- Al0.8Si0.2O1.6/GaN gate stack: ML-r²SCAN with hybrid band edges (remark: a learned potential made the glass; this method failed a lab check) electron tunneling barrier 3.05 eV
- Ga0.8Si0.2O1.16N0.29/InP gate stack: ML-r²SCAN with hybrid band edges (remark: a learned potential made the glass; this method failed a lab check) electron tunneling barrier 1.06 eV
- Si0.6Sc0.4O1.8/InP gate stack: ML-r²SCAN with hybrid band edges (remark: a learned potential made the glass; this method failed a lab check) electron tunneling barrier 3.67 eV
- Ga0.9La0.1O1.09N0.27/MoS2 monolayer gate stack: ML-r²SCAN with hybrid band edges (remark: a learned potential made the glass; this method failed a lab check) electron tunneling barrier 0.77 eV